crystal; symmetry; system; functional; remark; result
non-crystalline Ga21S40Se11Si28; -; -; ML-r²SCAN+rVV10; a learned potential made the glass; E_form -0.45 eV atom⁻¹
GaAlSi2As2; P3m1; In on Si's site; ML-HSE06 hybrid DFT; further charges may be stable; (-/0) defect level above the top of the valence band 0.08 eV
Ca2TaAlO6; C2/m; -; ML-r²SCAN+U; -; hole effective mass 1.93 m0
YScIr3; P-3m1; -; ML-r2SCAN meta-GGA; -; compression modulus 188 GPa
amorphous SiO2–HfO2 dielectric stack incorporating a layer of C–Mg–O with cation fractions of 75% C and 25% Mg; -; -; ML-r2SCAN meta-GGA; "a learned potential made the glass; this method failed a lab check; the HfO2 is largely crystalline"; ΔVt -0.544 V
PbTeO4; P21/c; (100) surface; ML-r2SCAN meta-GGA; -; E_surf 0.35 J m-2
GaN (10-10) with an Ag overlayer; -; -; ML-r2SCAN meta-GGA; -; γ_int 1.83 J m-2
MgPd3; #59; -; ML-r2SCAN meta-GGA; -; predicted band gap Eg 0.00 eV
C9H6FNO3S; #2; -; ML-r²SCAN+rVV10; -; shear modulus 5.7 GPa
Sr2InRuO6; P21/c; neutral O vacancy, O-rich; ML-r2SCAN meta-GGA; -; formation energy E_f 3.99 eV
Pd3ZnN; Pm-3m; (110) surface; ML-r2SCAN meta-GGA; -; work function Φ 4.63 eV
Sr3GeO; Pnma; Cu on Sr's site; ML-HSE06 hybrid DFT; further charges may be stable; (-/0) defect level above the top of the valence band 0.00 eV